Machine-learning estimates for real and hypothetical materials (not calculations)

When zinc oxide (000-1) covered by AuCu is calculated with ML-r²SCAN, the specific interface energy γi is 1.12 J/m^2.